# Predictions of a model fitted to DFT (not simulated directly)

With ML-r²SCAN, we obtain for Nb₂SnGePtRh (No. 4) a shear modulus of 66 GPa.

Calculations on Ba₃Al₂HfO₈ (No. 164) with ML-r²SCAN yield a hole mass of 4.6 m_e.

With ML-r2SCANh, we obtain for ordered AuAlSe₀.₅S₁.₅ (No. 5) (remark: without LO-TO splitting) a top optical phonon of 464 cm-1.

Calculations on a (010)-oriented C₉H₇KO₇ surface (No. 2) (from the bulk band edges) with ML-r2SCAN+rVV10 yield an ionization energy of 5.77 eV.

Calculations on the InₓGa₁₋ₓSb (x = 0.875)/InSb interface, (110) orientation, at the in-plane lattice constant of InSb with ML-HSE06+SOC (remark: this method failed a lab check) yield a hole barrier from the first layer into the second of 0.01 eV.

Calculations on amorphous Yb49Lu31Al20 oxynitride with 23% N with ML-r2SCAN+rVV10 (remark: a learned potential made the glass) yield a formation energy of -3.01 eV/atom.

With ML-r2SCAN+rVV10 with HSE06 band edges, we obtain for P-3m1 PtSe2(0001) on Fm-3m ZrO2(110) (remark: this method failed a lab check) an electron barrier of 3.31 eV.

With ML-r²SCAN, we obtain for a (101)-oriented FRh₂P₂ surface (No. 139) a work function of 5.35 eV.

Calculations on Fe on Sb's site in SrCa2Sb2 (P-3m1) with ML-r2SCAN+rVV10 with HSE06 band edges (remark: further charges may be stable) yield a transition level above valence band (0/-1) of 1.03 eV.

With ML-r²SCAN, we obtain for a (311)-oriented Ta₂WCr surface (No. 225) a surface energy of 3.01 J/m2.

Calculations on a (21̄1̄1)-oriented Nb₆N surface (No. 162) with ML-BEEF-vdW, on RPBE's structures yield an adsorption energy of H by BEEF-vdW of -1.07 eV.

Calculations on 2L-SrB₂N₂O₁₀ with ML-r2SCAN+rVV10 (remark: this method failed a lab check) yield a work of separation of 0.268 J/m².

Calculations on YHfAu₂Ge₂ (No. 44) with ML-r²SCAN yield a plasma frequency of 2.87 eV.

With ML-r2SCAN+rVV10, we obtain for Na₂TlTaS₄ (No. 70) a mean electron mass of 1.52 m_e.

With ML-DD-RSH-CAM, we obtain for a Se monovacancy (V_Se) in LaScSe₃ (No. 63) (remark: further charges may be stable) a transition level above valence band (+1/0) of 0.98 eV.

With ML-r2SCAN+rVV10, we obtain for Na₆H₁₀ (No. 119) a mean electron mass of 0.77 m_e.